Crystal & Symmetry & System & Method & Remark & Result \\
\hline
YPd2Sn2 & I4/mmm & neutral Y vacancy, Y-rich & ML-DFT (r2SCAN) & - & formation energy 3.24 eV \\
BaV3S6 & P63/mcm & - & ML-DFT (r2SCAN) & - & bulk elastic modulus 51.8 GPa \\
triclinic Ra$_4$MnFeWSbO$_{12}$ & P-1 & - & ML-DFT (r2SCAN) & - & ΔH$_f$ -2.48 eV per atom \\
hexagonal actinium scandium oxide AcScO$_3$ & P6$_3$cm & missing O atom (v$_\text{O}$) & ML-hybrid DFT (HSE06) & further charges may be stable & charge-state transition level (+1/0) referenced to the VBM 4.16 eV \\
LaP3O9 & Cc & - & ML-DFT (r2SCAN) & - & optical dielectric constant 2.53 \\
monoclinic HfSe$_3$(101) on monoclinic Ga$_2$O$_3$(100) & - & - & ML-r2SCAN+rVV10 with HSE06 band edges & - & barrier height for holes going from the film to the substrate 2.73 eV \\
Pd(111) on YOF(0001) (rhombohedral oxyfluoride structure) & - & - & ML-r2SCAN+rVV10 with HSE06 band edges & - & Φ$_{Bn}$ 3.85 eV \\
amorphous Si95Pt5 oxynitride with 33% N & - & - & an ML model of a learned potential & - & mass density ρ$_m$ 2.74 g/cm³ \\